monolayer ZrSe3 on VSe2 by ML-r²SCAN+rVV10 => unrelaxed separation energy per unit area 0.30 J/m^2
Au (110)/single-layer BiOBr junction by ML-r²SCAN+rVV10 => unrelaxed separation energy per unit area 0.45 J/m^2
Pd (110)/single-layer phosphorene junction by ML-r²SCAN+rVV10 => unrelaxed separation energy per unit area 3.29 J/m^2
Ru (0001)/single-layer α-In2Se3 (tetrahedral In down) junction by ML-r²SCAN+rVV10 => unrelaxed separation energy per unit area 2.20 J/m^2
TaN (100)/single-layer GaS junction by ML-r²SCAN+rVV10 => unrelaxed separation energy per unit area 2.09 J/m^2
Tl (10-10)/single-layer arsenene junction by ML-r²SCAN+rVV10 => unrelaxed separation energy per unit area 0.42 J/m^2
Nb (110)/single-layer PbI2 junction by ML-r²SCAN+rVV10 => unrelaxed separation energy per unit area 2.29 J/m^2
CoSi2 (110)/single-layer HfS2 junction by ML-r²SCAN+rVV10 => unrelaxed separation energy per unit area 0.53 J/m^2
HfSiS/single-layer MoSSe (Se side down) junction by ML-r²SCAN+rVV10 => unrelaxed separation energy per unit area 0.30 J/m^2
Ni (100)/single-layer PtS2 junction by ML-r²SCAN+rVV10 => unrelaxed separation energy per unit area 2.09 J/m^2
monolayer arsenene on W(110) by ML-r²SCAN+rVV10 => unrelaxed separation energy per unit area 2.21 J/m^2
AuAl2 (111)/single-layer WSSe (Se side down) junction by ML-r²SCAN+rVV10 => unrelaxed separation energy per unit area 0.48 J/m^2
monolayer PtSe2 on TiN(100) by ML-r²SCAN+rVV10 => unrelaxed separation energy per unit area 1.02 J/m^2
TaSe2/single-layer PbI2 junction by ML-r²SCAN+rVV10 => unrelaxed separation energy per unit area 0.20 J/m^2
Mg (10-10)/single-layer HfSe2 junction by ML-r²SCAN+rVV10 => unrelaxed separation energy per unit area 0.64 J/m^2
NiSi2 (110)/single-layer α-In2Se3 (octahedral In down) junction by ML-r²SCAN+rVV10 => unrelaxed separation energy per unit area 0.71 J/m^2
TiSe2/single-layer WSi2N4 junction by ML-r²SCAN+rVV10 => unrelaxed separation energy per unit area 0.29 J/m^2
Rh (110)/single-layer PtSe2 junction by ML-r²SCAN+rVV10 => unrelaxed separation energy per unit area 1.98 J/m^2
monolayer InSe on Bi(0001) by ML-r²SCAN+rVV10 => unrelaxed separation energy per unit area 0.25 J/m^2
NiSi2 (111)/single-layer MoTe2 junction by ML-r²SCAN+rVV10 => unrelaxed separation energy per unit area 0.44 J/m^2
Co (10-10)/single-layer phosphorene junction by ML-r²SCAN+rVV10 => unrelaxed separation energy per unit area 3.82 J/m^2
Cd (10-10)/single-layer GaSe junction by ML-r²SCAN+rVV10 => unrelaxed separation energy per unit area 0.30 J/m^2
monolayer phosphorene on Sb(01-12) by ML-r²SCAN+rVV10 => unrelaxed separation energy per unit area 0.40 J/m^2
monolayer PdS2 on CoSi2(111) by ML-r²SCAN+rVV10 => unrelaxed separation energy per unit area 1.14 J/m^2